Ba2CuTe2F2 (P-4m2) / ML-r2SCAN meta-GGA / interband ε2 at 1 eV 1.02